bilayer CrAlS3
functional: ML-r2SCAN+rVV10
remark: this method failed a lab check
separation energy per unit area: 0.273 J/m²

bilayer SnF4
functional: ML-r2SCAN+rVV10
remark: this method failed a lab check
separation energy per unit area: 0.472 J/m²